a-Tm<sub>0.9</sub>Sc<sub>0.1</sub>O<sub>1.5</sub>/4H-SiC interface by ML-r2SCAN with hybrid band edges (remark: a learned potential made the glass; this method failed a lab check; 4f levels left out) => electron barrier 0.03 eV
P63/mmc PtSn(10-10) on F-43m ZnSe(110) by ML-r2SCAN+rVV10 with HSE06 band edges (remark: this method failed a lab check) => electron barrier 1.11 eV
(11-26) Pr<sub>4</sub>Hf<sub>3</sub>O<sub>12</sub> surface (R-3) by ML-r2SCAN => surface energy 1.38 J/m2
amorphous Ge<sub>12.6</sub>Ti<sub>10.6</sub>Si<sub>6.1</sub>Ga<sub>4.8</sub>O<sub>65.9</sub> by ML-r2SCAN (remark: a learned potential made the glass) => static dielectric constant 9.0
ScAg on diamond (111) by ML-r2SCAN with HSE06 band edges (remark: this method failed a lab check) => electron barrier 4.12 eV
amorphous GeSbTeS (atomic ratio Ge:Sb:Te:S = 16:42:24:18) by ML-r2SCAN+rVV10 (remark: a learned potential made the glass) => formation energy 0.00 eV/atom
amorphous Bi<sub>21.2</sub>Al<sub>18.8</sub>O<sub>60</sub> by ML-r2SCAN+rVV10 (remark: a learned potential made the glass) => formation energy -2.20 eV/atom
LuPO<sub>4</sub> (Cmcm), T = 300 K by ML-r2SCAN => isotopically pure lattice thermal conductivity 9.5 W/(m K)
a-Al<sub>0.5</sub>B<sub>0.5</sub>O<sub>1.09</sub>N<sub>0.27</sub>/Si interface by ML-r2SCAN with hybrid band edges (remark: a learned potential made the glass; this method failed a lab check) => electron barrier 2.16 eV
(1 0 0) NdTaO<sub>4</sub> surface (I222), from the bulk band edges by ML-HSE06 (remark: 4f levels left out) => ionization potential 7.30 eV
monolayer ZrS2 on TiS2 by ML-r2SCAN+rVV10 with HSE06 band edges (remark: this method failed a lab check) => electron barrier 0.86 eV
C<sub>4</sub>H<sub>16</sub>Sr<sub>2</sub>O<sub>15</sub>S (I-4m2) by ML-r2SCAN+rVV10 => hole mass 14.3 m_e